{"compound": "intermetallic Au6SnBi", "space_group": "Pmm2, orthorhombic", "system": "(120) face", "method": "ML-r2SCAN", "WF [eV]": 4.57}
{"compound": "PdGa5 on ZnTe(001)", "method": "ML-r2SCAN with HSE06 band edges", "remark": "this method failed a lab check", "φ_Bn [eV]": 1.04}